According to ML-r2SCAN+rVV10, against HSE06's band edges, P incorporated on the S sublattice in hexagonal tungsten disulfide in P6_3/mmc has a deepest defect energy level (above the VBM or below the CBM, whichever is closer) of 0.22 eV.